Machine-learning estimates, not calculations

crystal; functional; separation work [J m⁻²]
I4/m Ti4O5(101) on Fm-3m Yb(111); estimated r2SCAN+rVV10; 2.3